Surrogate-model predictions

When N on As's site next to interstitial B in zinc-blende BAs is calculated with ML-HSE06 (remark: shallow levels aren't counted), the transition level below conduction band (0/-1) is 0.63 eV.

When Hf on O's site next to Si on Hf's site in HfO2 (Pca21) is calculated with ML-HSE06 (remark: shallow levels aren't counted), the 0/-1 level below the conduction band minimum is 1.21 eV.

We ran ML-predicted HSE06 on a complex of Be on the Ga sublattice and Mo at a site normally held by Ga at nearest-neighbour separation in beta-Ga2O3 (C2/m) (remark: shallow levels aren't counted) and found that its transition level below conduction band (+1/0) is 1.7 eV.

When a complex of a Ti_Mo substitution and an extra, interstitial Fe atom in bulk 2H-MoS2 is calculated with ML-estimated HSE06 (remark: shallow levels aren't counted), the depth of the +1/0 level below the CBM is 1.37 eV.

When the nearest-neighbour pair of S on the O sublattice and Se substituting for O in monoclinic ZrO2 is calculated with ML-HSE06 (remark: shallow levels aren't counted), the +8/+6 transition level relative to the CBM (downward) is 4.6 eV.

We ran surrogate HSE06 on substitutional Al on the Hf site with Zr occupying one Si site as its nearest neighbour in hafnon (HfSiO4) (remark: shallow levels aren't counted) and found that its ε(-2/-3) measured down from the conduction band edge is 0.2 eV.

We ran ML-predicted HSE06 on the Cl_i defect paired with interstitial Cu at nearest-neighbour distance in diamond cubic Si (Fd-3m) (remark: shallow levels aren't counted) and found that its E_C − ε(+2/+1) is 0.67 eV.

We ran estimated HSE06 on the V_Si-Na_i complex in α-quartz SiO2 (P3221) (remark: shallow levels aren't counted) and found that its ε(0/-1) measured down from the conduction band edge is 5.05 eV.

When P substituting for O next to substitutional In on the Sc site in bixbyite Sc2O3 is calculated with surrogate HSE06 (remark: shallow levels aren't counted), the -1/-3 level below the conduction band minimum is 0.08 eV.

When the nearest-neighbour configuration of a single O vacancy and Hf substituting for Zn in wurtzite ZnO is calculated with ML-HSE06 (remark: shallow levels aren't counted), the +4/+2 transition level relative to the CBM (downward) is 1.66 eV.

When the 1NN complex of substitutional F on the O site with Ag substituting for Si in ZrSiO4 (I41/amd) is calculated with ML-estimated HSE06 (remark: shallow levels aren't counted), the transition level below conduction band (+1/0) is 5.39 eV.

We ran ML-predicted HSE06 on the Si_Al-Sr_Al pair in α-Al2O3 (remark: shallow levels aren't counted) and found that its -2/-4 level below the conduction band minimum is 0.15 eV.

We ran ML-predicted HSE06 on C on Zn's site next to Mo on Zn's site in zinc-blende ZnS (F-43m) (remark: shallow levels aren't counted) and found that its ε(+2/+1) measured down from the conduction band edge is 2.11 eV.

We ran ML-estimated HSE06 on the Y_Zn-V_Zn pair in InGaZnO4 (P2/m) (an ordered alloy) (remark: shallow levels aren't counted) and found that its transition level below conduction band (+2/+1) is 2.25 eV.

When one Lu atom in place of a host Zr atom with Sc on the Zr sublattice as its nearest neighbour in HfZrO4 (Pc) (an ordered alloy) is calculated with estimated HSE06 (remark: shallow levels aren't counted), the ε(+1/0) measured down from the conduction band edge is 5.04 eV.

We ran ML-HSE06 on the vanadium interstitial neighboring Mg substituting for Si in 4H-SiC (remark: shallow levels aren't counted) and found that its donor level (+1/0) below E$_{c}$ is 1.81 eV.